GaIrUY (R3)
functional: ML-DFT-r2SCAN
plasma frequency: 1.5 eV

Al2Au4Cd2Cu12SnZn6 (C2/m)
functional: ML-DFT-r2SCAN
plasma frequency: 6.3 eV